# Properties predicted by machine learning for known or invented materials (not simulated directly)

Q: What does ML-r2SCAN give for TaNiIrZn [Pmm2]?
A: The shear modulus is 75 GPa.

Q: What does ML-r2SCAN give for Y3NiPt2Au3 [I4/mmm]?
A: The estimated band gap is 0.00 eV.

Q: What does ML-r2SCAN give for amorphous Si66Ca34 oxynitride with 50% N (remark: a learned potential made the glass)?
A: The static dielectric constant is 9.9.

Task: estimate the ML-r2SCAN result for Sb15Pd4 [I-43d].
Answer: resistivity at 300 K 99 μΩ cm

Task: estimate the ML-r2SCAN with HSE06 band edges result for a Mo-on-Mg antisite (Mo_Mg) in Mg4Mo6O15 [Fmm2] (remark: further charges may be stable).
Answer: transition level above valence band (+1/0) 1.82 eV

Q: What does ML-r2SCAN+U give for Er2MoO6 [Pnma]?
A: The shear modulus is 73 GPa.

Task: estimate the ML-r2SCAN with HSE06 band edges result for a C dopant on a N site (C_N) in Li4Ca2MgSi2N6 [C2/m] (remark: further charges may be stable).
Answer: transition level above valence band (0/-1) 1.62 eV

Task: estimate the ML-r2SCAN+rVV10 with HSE06 band edges result for 1L PtS2 contacted by NbS2 (remark: this method failed a lab check).
Answer: electron barrier 1.78 eV

Q: What does ML-r2SCAN give for a dilute Ag solute in Ir [Im-3m]?
A: The heat of solution from its element is 1.63 eV.

Task: estimate the ML-r2SCAN result for amorphous Al74Mg26 oxide (remark: a learned potential made the glass).
Answer: static dielectric constant 8.7

Task: estimate the ML-r2SCAN result for Ag7NbS6 [Pc].
Answer: mean electron effective mass 0.34 electron masses

Q: What does ML-r2SCAN+rVV10 give for Nb3Al2C(110) on a Sc2O3(100) substrate, coincidence cell 2 (remark: this method failed a lab check)?
A: The work of separation is 2.02 J/m².

Q: What does ML-r2SCAN+rVV10 with HSE06 band edges give for tetragonal HfO2(100) on a PbSe(110) substrate?
A: The valence offset (film less substrate) is -3.05 eV.

Task: estimate the ML-r2SCAN+rVV10 result for P63/mmc La(0001) on I-43d Sc4C3(100) (remark: this method failed a lab check).
Answer: work of separation 2.04 J/m²

Task: estimate the ML-r2SCAN with HSE06 band edges result for La on Ba's site in BaV2TeO8 [P21/c] (remark: further charges may be stable).
Answer: transition level above valence band (+1/0) 2.41 eV

Task: estimate the ML-G0W0 with spin-orbit coupling result for Na2ZrTe2Se [C2/m].
Answer: estimated band gap 1.63 eV